Predictions of a model fitted to DFT

ML-DFT (r2SCAN) run on largely disordered La₃Al on an a-ZrO₂ substrate (remark: a learned potential made the glass; this method failed a lab check) finished: effective work function = 3.52 eV